Learned estimates of DFT results for known or invented materials (not calculations).

When the point defect Se_i in ordered Mg0.2Cd0.8Se [R3m] (in the growth environment that most promotes this defect) is calculated with ML-r2SCAN+rVV10 with HSE06 band edges (remark: further charges may be stable), the formation energy with Fermi level in mid gap is 1.45 eV.